Properties predicted by machine learning for known or invented materials (not calculations)

HfBiSbO4S(12-1) surface (space group #14); ML-r2SCAN+rVV10; valence band maximum below the vacuum level: 5.26 eV
Be4ZnPoTe4(01-12) surface (space group #160); ML-r2SCAN+rVV10; valence band maximum below the vacuum level: 5.18 eV
CrFeO3(10-10) surface (space group #161); ML-r2SCAN; valence band maximum below the vacuum level: 5.37 eV
CuAcSe2(11-1) surface (space group #14); ML-r2SCAN; valence band maximum below the vacuum level: 4.63 eV
NdCs5S4(001) surface (space group #12); ML-r2SCAN (remark: 4f levels left out); valence band maximum below the vacuum level: 2.50 eV
Sc2PtS4(011) surface (space group #2); ML-r2SCAN+D4; valence band maximum below the vacuum level: 5.74 eV
B2O2S(10-2) surface (space group #14); ML-r2SCAN+rVV10; valence band maximum below the vacuum level: 6.81 eV
Cd2As2O7 (cadmium pyroarsenate) (space group #12), (10-1) surface plane; ML-r2SCAN; valence band maximum below the vacuum level: 7.55 eV
InPS(001) surface (space group #62); ML-LDA; valence band maximum below the vacuum level: 5.59 eV
Ba2Cs2Te3(001) surface (space group #139); ML-r2SCAN+rVV10; valence band maximum below the vacuum level: 3.15 eV
NiZrB2S6(01-12) surface (space group #148); ML-r2SCAN+U; valence band maximum below the vacuum level: 6.55 eV
Al2BeGeN4(010) surface (space group #31); ML-r2SCAN; valence band maximum below the vacuum level: 5.99 eV
Mo3MgF20(20-1) surface (space group #12); ML-r2SCAN; valence band maximum below the vacuum level: 10.19 eV
SrB2S4(10-1) surface (space group #9); ML-r2SCAN+rVV10; valence band maximum below the vacuum level: 5.97 eV
PdCa2O4(001) surface (space group #142); ML-r2SCAN; valence band maximum below the vacuum level: 4.26 eV
Pb2Lu2O7 (space group R-3m), (0001) surface; ML-r2SCAN; valence band maximum below the vacuum level: 6.84 eV